Estimated by a model fitted to DFT

At the surrogate r2SCAN+rVV10 level, Ta5B6(010) covered by ZrGe(001) shows a work of separation of 3.12 J m-2.

At the surrogate r2SCAN+rVV10 level, Pmc21 ScAlN2(100) [wurtzite (11-20)] on P21 HfZrO4(10-2) [ferroelectric hafnia (210)] shows a work of separation of 2.04 J m-2.

At the surrogate r2SCAN+rVV10 level, Ba3In2O6(001) covered by ZnTe(110) shows a work of separation of 0.55 J m-2.

At the surrogate r2SCAN+rVV10 level, Cu(111) on RuB2(110) (ruthenium diboride structure) (remark: this method has passed no lab check, and failed one on pairs that react) shows a work of separation of 3.42 J m-2.

According to surrogate r2SCAN+rVV10, LaN(100) covered by K2PtS2(011) has a work of separation of 0.49 J m-2.

According to surrogate r2SCAN+rVV10, LaSn3(110) covered by Pt2Si(112) has a work of separation of 2.27 J m-2.

According to surrogate r2SCAN+rVV10, Pm-3m HoHg(100) on Pm-3m YZn(100) has a work of separation of 3.05 J m-2.

At the surrogate r2SCAN+rVV10 level, CaF2(111) covered by BiOCl(001) shows a work of separation of 0.2 J m-2.